A fitted model's guesses.

ML-r2SCAN+U+rVV10 run on rubidium copper trichloride (RbCuCl3) in C2/c finished: estimated band gap = 1.4 eV